# A fitted model's guesses (not calculations)

ML-HSE06 gives a (010) slab of K6Si2OSe6 [#14] (from the bulk band edges) an ionization potential (IP) of 4.19 eV. ML-HSE06 gives the (010) surface of CuC2N3 [Cmcm] (from the bulk band edges) an ionization potential (IP) of 6.64 eV. ML-r2SCAN predicts that a (100) slab of Sr2Si5As8 [#31] (from the bulk band edges) has an ionization potential (IP) of 4.66 eV. ML-HSE06 predicts that a (10-12) slab of Zn4ScGaO7 [#194] (from the bulk band edges) has an ionization potential (IP) of 6.87 eV. ML-r2SCAN gives a (111) slab of pyrochlore La2Sn2O7 (from the bulk band edges) an ionization potential (IP) of 6.09 eV. ML-HSE06 predicts that the (102) surface of Au2ScAlTe4 [I-42m] (from the bulk band edges) has an ionization potential (IP) of 5.63 eV. ML-HSE06 gives a (011) slab of HgSm2CoO5 [#71] (from the bulk band edges) (remark: 4f levels left out) an ionization potential (IP) of 5.20 eV. ML-r2SCAN gives a (10-12) slab of BaAg2S2 [#164] (from the bulk band edges) an ionization potential (IP) of 4.60 eV. ML-HSE06 predicts that a (1-10) slab of KInAs2O7 [#2] (from the bulk band edges) has an ionization potential (IP) of 8.64 eV. ML-r2SCAN predicts that a (10-10) slab of La2GdO4 [#194] (from the bulk band edges) has an ionization potential (IP) of 2.78 eV. ML-r²SCAN+U predicts that a (0001) slab of CoSn(AlO3)2 [#148] (from the bulk band edges) has an ionization potential (IP) of 5.54 eV. ML-r2SCAN predicts that a (111) slab of Mg4Zn2Cd3O9 [#1] (from the bulk band edges) has an ionization potential (IP) of 5.71 eV. ML-HSE06 gives the (111) surface of Ca2C [Fm-3m] (from the bulk band edges) an ionization potential (IP) of 2.53 eV. ML-HSE06 predicts that a (101) slab of MgBaSnO4 [#74] (from the bulk band edges) has an ionization potential (IP) of 4.43 eV. ML-r2SCAN gives a (100) slab of Ba4Sr2Y2W3N12 [#70] (from the bulk band edges) an ionization potential (IP) of 3.30 eV. ML-r²SCAN+U gives a (11-1) slab of CaLa2O4 [#14] (from the bulk band edges) an ionization potential (IP) of 4.86 eV.